Crystal  Space group  System  Method  Remark  Result
Ge2P3SbZn2  C2, no. 5  Sb_P center, growth conditions giving the lowest defect formation energy  ML-r2SCAN with HSE06 band edges  further charges may be stable  energy of defect formation with the Fermi level at the gap centre 0.21 eV
CuAlO2  P63/mmc  N on O's site, in the growth that favours it most  ML-r2SCAN with HSE06 band edges  further charges may be stable  energy of defect formation with the Fermi level at the gap centre 3.32 eV
Ti2Pt2SnSi  Pm  P on Si's site, in the growth that favours it most  ML-r2SCAN with HSE06 band edges  further charges may be stable  energy of defect formation with the Fermi level at the gap centre 0.49 eV
GaO6Sr2Ta  C2/m, no. 12  Ga_Sr center, growth conditions giving the lowest defect formation energy  ML-r2SCAN with HSE06 band edges  further charges may be stable  energy of defect formation with the Fermi level at the gap centre 2.19 eV
CdO4Sb2  P4_2/mbc, no. 135  O_i center, growth conditions giving the lowest defect formation energy  ML-r2SCAN with HSE06 band edges  further charges may be stable  energy of defect formation with the Fermi level at the gap centre 1.61 eV
ErLaO3  P3m1, no. 156  Er_La center, growth conditions giving the lowest defect formation energy  ML-r2SCAN with HSE06 band edges  further charges may be stable  energy of defect formation with the Fermi level at the gap centre 0.34 eV
O2Pt  C2/m, no. 12  N_O center, growth conditions giving the lowest defect formation energy  ML-r2SCAN with HSE06 band edges  further charges may be stable  energy of defect formation with the Fermi level at the gap centre 3.12 eV
ordered Mg0.5Cd0.5Te  Pmc2_1, no. 26  Al_Mg center, growth conditions giving the lowest defect formation energy  ML-r2SCAN+rVV10 with HSE06 band edges  further charges may be stable  energy of defect formation with the Fermi level at the gap centre 0.00 eV
FO17Pr5Se3Si2  P-1, no. 2  O_i center, growth conditions giving the lowest defect formation energy  ML-r2SCAN with HSE06 band edges  further charges may be stable  energy of defect formation with the Fermi level at the gap centre 1.11 eV
Ca6O8Ti  Fm-3m, no. 225  O_i center, growth conditions giving the lowest defect formation energy  ML-r2SCAN with HSE06 band edges  further charges may be stable  energy of defect formation with the Fermi level at the gap centre 2.04 eV
BaAs2O6  C2/c  K on Ba's site, in the growth that favours it most  ML-r2SCAN with HSE06 band edges  further charges may be stable  energy of defect formation with the Fermi level at the gap centre 0.38 eV
Cu3GaIn2Se6  C2, no. 5  Mg_Cu center  an ML model of the study of a defect (r2SCAN, against HSE06's band edges)  further charges may be stable  defect formation energy (DFE) with EF at the center of the band gap, under defect-favoring growth conditions 0.13 eV
CdCl4Rb2  I4/mmm, no. 139  Li_Cd center, growth conditions giving the lowest defect formation energy  ML-r2SCAN+rVV10 with HSE06 band edges  further charges may be stable  energy of defect formation with the Fermi level at the gap centre 0.17 eV
AgAlHg2Se4  Cm, no. 8  Ag_Hg center, growth conditions giving the lowest defect formation energy  ML-r2SCAN+rVV10 with HSE06 band edges  further charges may be stable  energy of defect formation with the Fermi level at the gap centre 0.22 eV
Pd3Se8Ta2  Pbam, no. 55  Re_Ta center, growth conditions giving the lowest defect formation energy  ML-r2SCAN with HSE06 band edges  further charges may be stable  energy of defect formation with the Fermi level at the gap centre 0.51 eV
Al4HfHg2S10  Pnma, no. 62  V_Hg center, growth conditions giving the lowest defect formation energy  ML-r2SCAN with HSE06 band edges  further charges may be stable  energy of defect formation with the Fermi level at the gap centre 0.89 eV
InO4V  P2/c, no. 13  Mo_V center, growth conditions giving the lowest defect formation energy  ML-r2SCAN with HSE06 band edges  further charges may be stable  energy of defect formation with the Fermi level at the gap centre -1.23 eV
Cu2ZnSiS4  Pmn21  P on S's site, in the growth that favours it most  ML-r2SCAN with HSE06 band edges  further charges may be stable  energy of defect formation with the Fermi level at the gap centre 0.59 eV
sinoite (N2OSi2)  -  Mg_i center  an ML model of the study of a defect (r2SCAN, against HSE06's band edges)  further charges may be stable  defect formation energy (DFE) with EF at the center of the band gap, under defect-favoring growth conditions 2.54 eV
ordered MoSe0.5S1.5  P3m1, no. 156  Ga_S center, growth conditions giving the lowest defect formation energy  ML-r2SCAN+rVV10 with HSE06 band edges  further charges may be stable  energy of defect formation with the Fermi level at the gap centre 1.91 eV
Ag2Ga2TeSe3  C2  interstitial H, in the growth that favours it most  ML-r2SCAN+rVV10 with HSE06 band edges  further charges may be stable  energy of defect formation with the Fermi level at the gap centre 1.56 eV
Hg2MgS3  Imm2, no. 44  Ag_i center  an ML model of the study of a defect (r2SCAN+rVV10, against HSE06's band edges)  further charges may be stable  defect formation energy (DFE) with EF at the center of the band gap, under defect-favoring growth conditions 0.45 eV
Be2Si2AsP3  C2  interstitial H  an ML model of the study of a defect (r2SCAN, against HSE06's band edges)  further charges may be stable  defect formation energy (DFE) with EF at the center of the band gap, under defect-favoring growth conditions 1.87 eV
PtS3  P21/m  F on S's site, in the growth that favours it most  ML-r2SCAN+rVV10 with HSE06 band edges  further charges may be stable  energy of defect formation with the Fermi level at the gap centre 1.20 eV